Estimates, from a fitted model

ML-estimated direct gap [eV]:
Sr₃Tl₂S₈Sn₂ = 2.8
V₀.₉₄P₀.₀₆FePb₂O₆ = 2.3
Cr2Mn2S5 = 1.5
SrCaZnAs2 = 1.6
SnBTe₃ = 1.2
Si₀.₀₆₈Ge₀.₉₁₆Sb₀.₀₀₉₆Sn₀.₀₀₆₄ = 0.8
Tb2Os2O7 = 0.44
Pb0.88Sr0.12Ti0.995Zn0.005O3 = 3.4
Rb₃InAs₂ = 1.3
La0.21Bi1.79O3 = 3.3
Ga₄GeC₄ = 2.2
SrDyCsSe3 = 3.2
Nd0.4Sm1.6O3 = 5.6
Tl₂Se₃ = 1.1
AgBe₂AlTe₄ = 2.4
Er₄SiS₈ = 2.8
RbScP2Se7 = 2.1
InAgI₄ = 2.6
I-43d Ca₃.₃₅Pr₀.₆₆Bi₂.₇₆Sb₀.₂₄ = 0.58
PtIn2S4 = 2.0
KNdSiSe4 = 2.8
C2/m La₀.₃₆Bi₁.₆₄S₃ = 1.3
CsSrAsS₄ = 3.1
NaBaInS₃ = 3.5